Estimates for ideal, clean interfaces

MgCu2(110) grown on CuAu3(111); surrogate r2SCAN+rVV10; work of separation: 2.72 J/m²
YH2(111) grown on tetragonal YSi2(103); surrogate r2SCAN+rVV10; work of separation: 1.46 J/m²
ErMg(100) grown on ilmenite-type CaSnO3(10-14); surrogate r2SCAN+rVV10 (remark: this method failed a lab check: work of separation); work of separation: 3.1 J/m²
Cmcm BaPd(010) on F-43m YNiSb(110); surrogate r2SCAN+rVV10 (remark: this method failed a lab check: work of separation); work of separation: 1.32 J/m²
PdTe(0001) grown on NbSi2(0001); surrogate r2SCAN+rVV10; work of separation: 3.12 J/m²
MgPd(100) grown on AlB2-type YSi2(10-10); surrogate r2SCAN+rVV10; work of separation: 3.35 J/m²
Ti2GaN(0001) grown on ScPt(111); surrogate r2SCAN+rVV10; work of separation: 3.79 J/m²
Pa(110) grown on YPt2(111); surrogate r2SCAN+rVV10; work of separation: 4.6 J/m²